| crystal | functional | interface energy [J/m2] |
|---|---|---|
| VSi2 on β-Ga2O3(100) | ML-r2SCAN | 0.93 |
| Si (001) covered by CaAu5, with P segregated at the interface | ML-r2SCAN | 0.22 |
| GaN (000-1) covered by V5Si3 | ML-r2SCAN | 2.19 |
| CdS (10-10) covered by Ca | ML-r2SCAN | -5.02 |
| 3C-SiC (110) covered by TaRu | ML-r2SCAN | 1.37 |
| Si (111) covered by OsO2 | ML-r2SCAN | -4.70 |
| CdZnTe2 (001) covered by Ta2AlC | ML-r2SCAN | 0.75 |
| Si (110) covered by Ni5Ga3, with Ge segregated at the interface | ML-r2SCAN | 0.34 |
| NiSi2 on AlGaSb2(001) | ML-r2SCAN | 0.81 |
| CdSe (000-1) covered by Ti | ML-r2SCAN | -1.01 |
| BP (001) covered by Ta5Si3 | ML-r2SCAN | 1.80 |
| CdZnTe2 (110) covered by NiAs | ML-r2SCAN | 0.88 |
| ZnSe (110) covered by ScNi2 | ML-r2SCAN | 0.02 |
| AlGaN2 (000-1) covered by MoIr3 | ML-r2SCAN | 2.13 |
| In2AsP (001) covered by CaSi | ML-r2SCAN | -0.57 |
| AlP (001) covered by Ta2Si | ML-r2SCAN | 1.40 |